Within ML-r2SCAN, a Be3W/amorphous ZrO2 gate stack (remark: a learned potential made the glass; this method failed a lab check) is found to have an effective work function of 3.82 eV.
a largely disordered CrHf/amorphous ZrO2 gate stack was studied in ML-r2SCAN (remark: a learned potential made the glass; this method failed a lab check), where its effective work function equals 3.58 eV.
Within ML-r2SCAN, a BeSr/amorphous ZrO2 gate stack (remark: a learned potential made the glass; this method failed a lab check) is found to have an effective work function of 3.54 eV.
a crystalline Ta3Be/amorphous SiO2 gate stack was studied in ML-r2SCAN (remark: a learned potential made the glass; this method failed a lab check), where its effective work function equals 3.98 eV.